Machine-learning estimates, not calculations

1. fcc Pt(100)/cubic MgTe2(100) interface: surrogate r2SCAN+rVV10 (remark: this method failed a lab check: work of separation) work of separation 2.38 J/m²